Machine-learning estimates for known or invented materials.

- Mg2AuIn3 in Cm: ML-r2SCAN K0 56 GPa
- Ba2CuO2(BO3) in P21: ML-r2SCAN K0 69 GPa
- Si2WCo2N in P63/mmc: ML-r2SCAN K0 264 GPa
- Fr2 Ga1 In1 Te4 in C2/c: ML-r2SCAN K0 16 GPa
- Ir2 Sc4 Zn1 in R-3m: ML-r2SCAN K0 116 GPa
- Ag4 Cs5 Na15 Nb8 Te32 in P-42m: ML-r2SCAN K0 12 GPa
- Cs3 Sb1 Se4 in Pnma: ML-r2SCAN+rVV10 K0 15 GPa
- Fe1 Pd3 Si2 in P2_1/m: ML-r2SCAN K0 170 GPa
- Ni1 Pt4 S5 in P4_2/mmc: ML-r2SCAN K0 133 GPa
- Y3Sc8P3Ir4Pt4 in Amm2: ML-r2SCAN K0 132 GPa
- Ca1 Rb1 Te3 Y1 in P-4m2: ML-r2SCAN+rVV10 K0 31 GPa
- Al3 Ga4 Zn4 in P-1: ML-r2SCAN K0 71 GPa
- MgFe7Cu3Pb3O21 in I-42m: ML-r2SCAN+U K0 173 GPa
- Co4 Ga1 in I4/mmm: ML-r2SCAN K0 186 GPa
- Ga2BAsO7 in C222: ML-r2SCAN+U K0 207 GPa
- Ba3 Ge2 Sn4 Sr9 in I-4m2: ML-r2SCAN K0 26 GPa